Machine-learning estimates, not calculations

Q: What does estimated hybrid DFT (HSE06) give for a W–Ti defect pair (WHf–TiHf) in ferroelectric orthorhombic hafnium(IV) oxide?
A: The pair binding energy for (Ti_Hf-W_Hf)^- from Ti_Hf^- + W_Hf^0 (positive = bound) is 0.08 eV.

Task: estimate the estimated hybrid DFT (HSE06) result for a Sb–B defect pair (SbSi–BC) in 3C-carborundum.
Answer: pair binding energy for (B_C-Sb_Si)^+ from B_C^0 + Sb_Si^+ (positive = bound) 0.61 eV

Task: estimate the ML-predicted hybrid DFT (HSE06) result for a Ca–Ca defect pair (CaIn–CaIn) in bixbyite diindium trioxide.
Answer: pair binding energy for (Ca_In-Ca_In)^2- from Ca_In^- + Ca_In^- (positive = bound) -0.46 eV

Task: estimate the ML-hybrid DFT (HSE06) result for a Ga–Cu defect pair (Ga_i–Cu_i) in wurtzite gallium mononitride.
Answer: pair binding energy for (Cu_i-Ga_i)^4+ from Cu_i^+ + Ga_i^3+ (positive = bound) -0.85 eV

Q: What does surrogate hybrid DFT (HSE06) give for K on Si's site next to interstitial Na in alpha-quartz SiO2 in P3221?
A: The pair binding energy for (K_Si-Na_i)^2- from K_Si^3- + Na_i^+ (positive = bound) is 3.05 eV.

Q: What does ML-predicted hybrid DFT (HSE06) give for an Y–Sc defect pair (YZr–ScZr) in monoclinic hafnium zirconate in Pc (chemically ordered alloy)?
A: The pair binding energy for (Sc_Zr-Y_Zr)^+ from Sc_Zr^+ + Y_Zr^0 (positive = bound) is 0.96 eV.